Neural-network predictions for known or invented materials.

When nitrogen vacancy (V_N) diffusion in GaHfN2 (space group R-3m, #166) (path: the easiest) is calculated with ML-r²SCAN on a learned potential's paths, the migration energy is 1.69 eV.
We ran ML-r²SCAN+rVV10 with HSE06 band edges on monolayer ZrSe2 on PtTe (remark: this method failed a lab check) and found that its Schottky barrier Φ_n is 0.24 eV.
When Ge-S-As-Sb glass (27 at.% S, 19 at.% As and 8 at.% Sb, balance Ge) is calculated with ML-r²SCAN+rVV10 (remark: a learned potential made the glass), the material density is 4.50 g/cm3.
When a GeSn (3.125% Sn)/AlGaAs (31.25% Al) heterostructure on a (001) Si0.75Ge0.25 substrate is calculated with ML-HSE06 + spin-orbit coupling (remark: this method failed a lab check), the electron barrier from Ge0.96875Sn0.03125 into Al0.3125Ga0.6875As is 0.11 eV.
When the (110) surface of SrGe4 (space group I4/mmm) is calculated with ML-r²SCAN+rVV10, the surface energy σ is 0.59 J/m2.
We ran ML-r²SCAN+rVV10 on amorphous Mo34Sn30Zn19Hf17 oxide (remark: a learned potential made the glass) and found that its E-modulus is 86 GPa.
We ran an ML model of the study of a defect (r²SCAN, against HSE06's band edges) on a nickel substitutional on copper (Ni_Cu) in LiCu2PS4 (space group Pmn21, #31) (remark: further charges may be stable) and found that its ΔE_f of the defect at midgap under optimal growth conditions for its formation is 0.76 eV.
We ran ML-r²SCAN+rVV10 on paired Be-on-Si and Si-on-Be antisites in Li2BeSiTe4 (space group I-4, #82) (charge: 0) and found that its formation energy of a close antisite pair is 0.88 eV.
We ran ML-r²SCAN+U on CoGaTeS6 (space group Pcca, #54) (remark: without LO-TO splitting) and found that its highest-frequency Γ mode without LO–TO splitting is 427 cm^-1.
When a CdTe/MgSeTe (75% Te) heterostructure on a (001) CdTe substrate is calculated with ML-HSE06 + spin-orbit coupling (remark: this method failed a lab check), the electron barrier from CdTe into MgSe0.25Te0.75 is 0.78 eV.
When W3Ir deposited on a-Al2O3, with 4.5 interfacial O atoms per nm² is calculated with ML-r2SCAN meta-GGA (remark: a learned potential made the glass; this method failed a lab check), the Φ_m,eff is 4.71 eV.
We ran ML-r²SCAN+rVV10 on AgMg(110) on Ni2B(101) (CuAl2 structure) (remark: this method failed a lab check) and found that its work of separation (WoS) is 2.97 J/m2.